# Values estimated by a neural network for real and hypothetical materials

According to ML-DFT-r2SCAN, LaNiGaN (#129) has a Fermi-level density of states of 0.36 per eV per atom.
At the ML-DFT-r2SCAN level, Mg3Sn4Al2 (C2/m) shows a Fermi-level density of states of 0.32 per eV per atom.
At the ML-DFT-r2SCAN level, Fe6Ge5O4 (Cmmm) shows an interband contribution to ε2 at 2 eV of 18.
According to ML-DFT-r2SCAN, CuPbTeO₆ (#15) has a universal elastic anisotropy index of 1.5.
According to ML-DFT-r2SCAN, YCoIrGe₂ (#119) has an interband contribution to ε2 at 0.5 eV of 46.
At the ML-DFT-r2SCAN level, CaMgCdAs₂ (#156) (T/K = 300) shows a κ_lat of 3.0 W/(m K).
At the ML-DFT-r2SCAN level, RbIn(SeO4)2 (R-3) shows a hole effective mass in the ab plane of 6 mₑ.
According to ML-DFT-r2SCAN, TaSn8Ir7Au5 (P2/m) has a cohesive energy Ec including the spin-orbit interaction of 4.7 eV/atom.
According to ML-DFT-r2SCAN, TiNiRhGa (#216) has a cohesive energy (E_coh) of 5.1 eV/atom.
According to ML-DFT-r2SCAN, Hf₄GeC₂ (#63) has a volume-normalised absorption cross-section of a small spherical particle in water over 700–1350 nm of 7.1 μm²/μm³.
At the ML-r2SCAN+U level, MnTi₄(VS₄)₆ (#2) shows a lattice vibrational free energy at 100 K of 43 meV/atom.
According to ML-DFT-r2SCAN, OMg₂Au₂Ge₂ (#166) has a Pugh's ductility index (B/G) of 3.6.